Compound	Symmetry	Method	Result
NaMg(SeO4)F	C2/c	ML-HSE	ε_∞ 2.4
Cs2Bi2O(AsO4)2	P-1	ML-r²SCAN	ε_∞ 3.3
HgAl2Te2Se2	P1	ML-HSE	ε_∞ 7.1
Cu2HgSiTe3S	Cm	ML-r²SCAN	high-frequency dielectric constant ε_∞ (r2SCAN) 12
SrMg5Se6	C2/m	ML-HSE	ε_∞ 5.7
LiScS2	P-3m1	ML-HSE	ε_∞ 5.8
Ca2RhF8	C2/m	ML-r2SCAN and HSE06	ε_∞ 2.4
Yb2H4RuSe4Br4O	P2_1/c	ML-r2SCAN+rVV10 and HSE06	ε_∞ 5.3
ordered Hg0.2Cd0.8S	R3m	ML-r2SCAN and r2SCAN+rVV10	ε_∞ 6.2
zinc pyrosulfate	P2_1	ML-r²SCAN	ε_∞ 2.5
LiNd2IrO6	P1	ML-r2SCAN and HSE06	ε_∞ 5.2
BiPO3	P-1	ML-r²SCAN	ε_∞ 4.8